Compound	Space group	System	Functional	Remark	Result
amorphous Si59Ti22Al19 oxide	-	-	ML-r2SCAN with HSE06's shift	a learned potential made the glass; this method failed a lab check	estimated Tauc band gap 4.6 eV
CoAl3O6	P2	(11-1) surface, from the bulk band edges	ML-r²SCAN	-	ionisation energy 7.2 eV